Estimated by a model fitted to DFT

* SrZrO3(100) [Pm-3m]/MgGeP2(001) [I-42d] stack: ML-r2SCAN+rVV10 work of interfacial separation 1.5 J/m²
* ZrTe5(010) [Cmcm]/YCuS2(001) [Pnma] stack: ML-r2SCAN+rVV10 (remark: this method failed a lab check: work of separation) work of interfacial separation 0.5 J/m²
* Ti(0001) [P63/mmc]/KF(100) [Fm-3m] stack: ML-r2SCAN+rVV10 (remark: this method failed a lab check: work of separation) work of interfacial separation 0.7 J/m²
* PbSe(100) [Fm-3m]/RbSmS2(10-14) [R-3m] stack: ML-r2SCAN+rVV10 work of interfacial separation 0.7 J/m²